As discussed, the ML-estimated bulk modulus K of CuSeO4 is 53 gigapascals.
The ML-estimated bulk modulus shown by CuLiO2 is 72 gigapascals.
Key facts about SrClF0.94H0.06
• ML-estimated incompressibility: 52 GPa
InNbCaC has an ML-estimated compression modulus of 100 GPa.
Nd2TiNiO6 exhibits an ML-estimated bulk modulus of 153 GPa.
Subject: Gd2ZnMo2O14Te2 ML-estimated bulk modulus B
Hi, the value is 74 gigapascals.